Estimates only: a machine-learned model predicted what each named method would give, and no value below is a calculation or measurement. Some random noise has been added.

The entry for the Li interstitial neighboring the Au interstitial in anatase titanium dioxide records the ML-predicted HSE06 E_bind (positive = bound) for neutral defects as 1.7 eV.
Evaluating the defect-pair binding energy for a single P atom replacing Mo next to Ta on the Te sublattice in 1L molybdenum ditelluride (remark: all defects neutral) with ML-predicted HSE06 gives 2.80 eV.
The ML-predicted HSE06 value of the pairing energy for neutral pair from neutral constituents (energy released on pairing) for a phosphorus-on-oxygen substitution paired with lithium at an interstitial site (P_O–Li_i) in α-quartz germanium dioxide (No. 152) is 2.5 eV.
For Ta_Cu-Mn_i in cuprite (Cu2O), the association energy (neutral defects, positive if bound) expected from ML-predicted HSE06 is 2.65 eV.
The pair binding energy for neutral defects (> 0 is attractive) obtained with ML-predicted HSE06 for an As–O defect pair (As_Sb–Oᵢ) in gallium antimonide is 0.19 eV.
With the ML-predicted HSE06 functional, the binding energy (positive if they attract) (between neutral defects) for a pair made of a Ga vacancy and a W substitutional on In (V_Ga–W_In) in CuAu-type InGaAs₂ (an ordered alloy) works out to 0.9 eV.
The pairing energy (neutral defects, positive if bound) that ML-predicted HSE06 assigns to substitutional H on the C site adjacent to substitutional Br on the C site in 4H-carborundum (P6_3mc, #186) is 3.8 eV.
For the P-Fe pair (P_O–Fe_i) in alpha-Al2O3, the ML-predicted HSE06 pairing energy (neutral pair from neutral constituents, energy cost of separating the pair) is 5.46 eV.
[ML-predicted HSE06] The pair binding energy (isolated defects minus complex) for neutral pair from neutral constituents for the complex formed by interstitial vanadium and an As dopant on an In site in InGaZnO4 (P2/m, long-range-ordered alloy) is 2.0 eV.
In this work, the pair binding energy (energy cost of separating the pair) for neutral defects for the complex formed by Al substituting for Cd and P substituting for Te in cubic cadmium(II) telluride at the ML-predicted HSE06 level is 1.83 eV.
For reference, the ML-predicted HSE06 pairing energy for neutral defects (energy cost of separating the pair) for the Pt<sub>In</sub>–Ni<sub>i</sub> complex in ZB InP is 0.5 eV.
In the ML-predicted HSE06 description of the complex formed by a Br-on-As substitution and a S-on-As substitution in CuAu-I ordered InGaAs2 (#115, atomically ordered alloy), the binding energy (positive if they attract) (between neutral defects) is 0.5 eV.
